Sr2MgTeO6 [C2/m], Dy_Sr, at the chemical potential limit most favorable to the defect by ML-r2SCAN with HSE06 band edges (remark: further charges may be stable) => formation energy with Fermi level in mid gap 0.5 eV
WMoS4 [P-3m1], Nb on W's site, in the growth that favours it most by ML-r2SCAN+rVV10 with HSE06 band edges (remark: further charges may be stable) => formation energy with Fermi level in mid gap -0.4 eV
nickel orthogermanate [Fd-3m], Ge_Ni, at the chemical potential limit most favorable to the defect by ML-r2SCAN with HSE06 band edges (remark: further charges may be stable) => formation energy with Fermi level in mid gap 1.4 eV
protoenstatite (magnesium metasilicate), Mg_i, at the chemical potential limit most favorable to the defect by ML-r2SCAN with HSE06 band edges (remark: further charges may be stable) => formation energy with Fermi level in mid gap 1.3 eV
aluminum orthotantalate [I41md], Ti_Ta, at the chemical potential limit most favorable to the defect by ML-r2SCAN with HSE06 band edges (remark: further charges may be stable) => formation energy with Fermi level in mid gap 0.2 eV
SnSrTe2 [R3m], Sr on Sn's site, in the growth that favours it most by ML-r2SCAN+rVV10 with HSE06 band edges (remark: further charges may be stable) => formation energy with Fermi level in mid gap 0.1 eV
MgZn2Se3 [Cc], N_Se, at the chemical potential limit most favorable to the defect by ML-r2SCAN with HSE06 band edges (remark: further charges may be stable) => formation energy with Fermi level in mid gap 1.6 eV
RuP3 [P-1], As on P's site, in the growth that favours it most by ML-r2SCAN with HSE06 band edges (remark: further charges may be stable) => formation energy with Fermi level in mid gap 0.2 eV
SrAgAsO4 [Pc], F_O, at the chemical potential limit most favorable to the defect by ML-r2SCAN with HSE06 band edges (remark: further charges may be stable) => formation energy with Fermi level in mid gap 1.2 eV
MgCdGe2As4 [I-4], Ni_i by an ML model of the study of a defect (r2SCAN+rVV10, against HSE06's band edges) (remark: further charges may be stable) => defect's formation energy in mid-gap, under the growth that favours it 1.8 eV
SrCaZnP2 [Cmc21], La on Sr's site, in the growth that favours it most by ML-r2SCAN with HSE06 band edges (remark: further charges may be stable) => formation energy with Fermi level in mid gap 0.2 eV
Ag2MgSiSe2S2 [C2], Li_Mg by an ML model of the study of a defect (r2SCAN, against HSE06's band edges) (remark: further charges may be stable) => defect's formation energy in mid-gap, under the growth that favours it -0.2 eV
La2WO6 [Pmn21], Cl_O, at the chemical potential limit most favorable to the defect by ML-r2SCAN with HSE06 band edges (remark: further charges may be stable) => formation energy with Fermi level in mid gap 0.3 eV
MgGeO3 [C2/c], interstitial H, in the growth that favours it most by ML-r2SCAN with HSE06 band edges (remark: further charges may be stable) => formation energy with Fermi level in mid gap 0.4 eV
In3CoO6 [R-3], In_i, at the chemical potential limit most favorable to the defect by ML-r2SCAN with HSE06 band edges (remark: further charges may be stable) => formation energy with Fermi level in mid gap 2.3 eV
tin(IV) oxide [P42/mnm], Cl_O, at the chemical potential limit most favorable to the defect by ML-r2SCAN with HSE06 band edges (remark: further charges may be stable) => formation energy with Fermi level in mid gap 1.4 eV